Surrogate-model predictions (not simulated directly):

We ran ML-r2SCAN meta-GGA on the (102) surface of AgAlS2 in I-42d (from the bulk band edges) and found that its ionization energy is 6.4 eV.